Estimates for ideal, clean interfaces

According to estimated r2SCAN+rVV10, tetragonal MoO2(100) deposited on Cu3Au-type PaIr3(110) has an ideal work of separation of 2.26 J/m^2.

At the estimated r2SCAN+rVV10 level, R-3c GaF3(01-12) on P2/c ScTaO4(010) shows an ideal work of separation of 0.98 J/m^2.

At the estimated r2SCAN+rVV10 level, tetragonal BaTe2(112) deposited on rhombohedral CdCl2(0001) shows an ideal work of separation of 0.24 J/m^2.

According to estimated r2SCAN+rVV10, orthorhombic ZrPtGe(101) deposited on WC-type ZrTe(11-20) has an ideal work of separation of 2.23 J/m^2.

According to estimated r2SCAN+rVV10, tetragonal PrOCl(001) deposited on hexagonal KSnAs(10-10) has an ideal work of separation of 0.35 J/m^2.

At the estimated r2SCAN+rVV10 level, Pm-3m YbHg(100) on R-3m NaInSe2(10-14) (remark: this method failed a lab check: work of separation) shows an ideal work of separation of 1.88 J/m^2.

At the estimated r2SCAN+rVV10 level, I4/mmm Gd2BiO2(001) on I-4 Ni3P(100) shows an ideal work of separation of 2.82 J/m^2.

According to estimated r2SCAN+rVV10, trigonal BaMg2Bi2(10-11) deposited on tetragonal Cs2HgO2(110) has an ideal work of separation of 0.7 J/m^2.

At the estimated r2SCAN+rVV10 level, Pnma FeB(210) on Fm-3m Cu(100) shows an ideal work of separation of 2.98 J/m^2.

According to estimated r2SCAN+rVV10, a TiN(001) coating on BaO(001) (remark: this method failed a lab check: a work of adhesion's change between two substrates) has an ideal work of separation of 0.79 J/m^2.

According to estimated r2SCAN+rVV10, monoclinic MnPS3(001) deposited on tetragonal InGaAs2(100) [zincblende (110)] has an ideal work of separation of 0.27 J/m^2.

According to estimated r2SCAN+rVV10, cubic LaSe(100) deposited on hexagonal ZrB2(0001) has an ideal work of separation of 2.72 J/m^2.

At the estimated r2SCAN+rVV10 level, cubic FeNi3(110) deposited on hexagonal TaB2(10-11) shows an ideal work of separation of 3.77 J/m^2.

According to estimated r2SCAN+rVV10, cubic TmMg(100) deposited on tetragonal Ta2B(001) has an ideal work of separation of 3.51 J/m^2.

At the estimated r2SCAN+rVV10 level, B27-TiB(210) deposited on tetragonal MoO2(100) shows an ideal work of separation of 3.19 J/m^2.

At the estimated r2SCAN+rVV10 level, tetragonal HfH2(101) deposited on monoclinic Nb6C5(11-1) shows an ideal work of separation of 3.21 J/m^2.